ML estimates for possibly hypothetical materials (not simulated directly)

With ML-r²SCAN+rVV10, we obtain for La2PPd in P63/mmc a formation energy of -1.24 eV atom⁻¹.